Likewise, In0.25C0.75 possesses an ML-estimated Poissons ratio of 0.31.

Likewise, Rb2ZrCoF8 possesses an ML-estimated Poissons ratio of 0.31.